* tetragonal MnInGaSe4 (I-4, tetragonal): ML-r²SCAN effective hole mass 1.66 m0